Approximate values: calculated results with some random noise added.

Result for an Al vacancy defect in alpha-Al<sub>2</sub>O<sub>3</sub> (remark: v_Al(+2) can rearrange into a lower defect; the host may rearrange around v_Al(+2); the host may rearrange around v_Al(+1); v_Al can rearrange into a lower defect), approximate PBE0 level, (+2/+1) charge transition level above the VBM: 1.33 eV.
For Ta incorporated on the Hf sublattice paired with Y incorporated on the Hf sublattice in monoclinic HfO<sub>2</sub> (P2<sub>1</sub>/c), the approximate r2SCAN (0/-1) charge transition level above the VBM is about 4.4 eV.
The (0/-1) charge transition level above the VBM obtained with approximate HSE06 for a substitutional Mg impurity paired with H in an interstitial position in cubic diamond (C) is 1.9 eV.
In approximate HSE06, the (+1/0) charge transition level above the VBM associated with N on O's site next to interstitial Li in α-quartz SiO2 (P3221) is about 2.21 eV.
Using approximate HSE06, we find that the (-1/-2) charge transition level above the VBM for Na incorporated on the Mg sublattice paired with a Mg vacancy defect in MgO (Fm-3m) is 1.83 eV.
Question: For Al incorporated on the Hf sublattice paired with Mg incorporated on the Hf sublattice in o-HfO<sub>2</sub> (Pca2<sub>1</sub>) (remark: the host may rearrange around Al_Hf–Mg_Hf(0); the host may rearrange around Al_Hf–Mg_Hf(-1)), what is the (0/-1) charge transition level above the VBM in approximate HSE06? Answer: about 0.8 eV.
For a system consisting of S incorporated on the O sublattice paired with W incorporated on the Hf sublattice in monoclinic HfO<sub>2</sub> (P2<sub>1</sub>/c) (remark: S_O–W_Hf(+6) may not be converged; the host may rearrange around S_O–W_Hf(+6); a level of S_O–W_Hf may be missing), the approximate HSE06 (+6/+4) charge transition level above the VBM is about 0.58 eV.
Note that the approximate PBE0 (+1/0) charge transition level above the VBM for O in an interstitial position in beta-Si<sub>3</sub>N<sub>4</sub> (P6<sub>3</sub>/m) is 0.5 eV.
Note on Y on Ca's site next to Y on Ca's site in CaF2 (Fm-3m) (remark: the host may rearrange around Y_Ca–Y_Ca(0); the host may rearrange around Y_Ca–Y_Ca(-1)): (0/-1) charge transition level above the VBM with approximate PBE0 is about 9.02 eV.
Approximate r2SCAN (-2/-4) charge transition level above the VBM for a Be vacancy defect paired with an O vacancy defect in wurtzite BeO (remark: v_Be–v_O(-4) is lower with its parts further apart; v_Be–v_O(-4) may not be converged): 9.08 eV.
Question: For La incorporated on the Hf sublattice paired with Sc incorporated on the Hf sublattice in ordered Hf<sub>0.5</sub>Zr<sub>0.5</sub>O<sub>2</sub> (Pc, ordered mixed crystal) (remark: the host may rearrange around La_Hf–Sc_Hf(+1); the host may rearrange around La_Hf–Sc_Hf(0)), what is the (+1/0) charge transition level above the VBM in approximate HSE06? Answer: 0.43 eV.
Here the (0/-1) charge transition level above the VBM for F incorporated on the O sublattice paired with F in an interstitial position in monoclinic ZrO<sub>2</sub> (remark: F_O–F_i can rearrange into a lower defect) is given by approximate r2SCAN as 5.03 eV.
